Estimated by a model fitted to DFT

Formula & Symmetry & Case & Functional & Result \\
\hline
ZrSiO4 & I41/amd & Fe migration by the interstitial mechanism, zircon-type, charge +2 & ML-HSE06 & energy barrier for diffusion (excluding formation) 0.51 eV \\
MgO & Fm-3m & Ge interstitial in the +4 charge state, rock-salt & ML-r2SCAN & migration barrier 2.44 eV \\
bixbyite In2O3 & - & Ta in interstitial configuration in charge state +1 & ML-estimated HSE06 & migration energy 1.74 eV \\
LiTaO3 & R3c & Zr migration by the interstitial mechanism, rhombohedral, charge +4 & ML-r2SCAN & hopping barrier for long-range diffusion 3.5 eV \\
bixbyite Sc2O3 & - & B in interstitial configuration in the -1 charge state & ML-predicted r2SCAN & migration barrier 2.09 eV \\
zinc-blende GaAs & - & Ga-site Re with an adjacent Ga vacancy with charge +1 & ML-HSE06 & hopping barrier for long-range diffusion 2.45 eV \\
Si2N2O & Cmc21 & Ti interstitial in the 0 charge state, orthorhombic & estimated r2SCAN & migration enthalpy 0.86 eV \\
GaSb & F-43m & Pd migration by the interstitial mechanism, zinc-blende, charge +1 & ML-r2SCAN & energy barrier for diffusion (excluding formation) 0.22 eV \\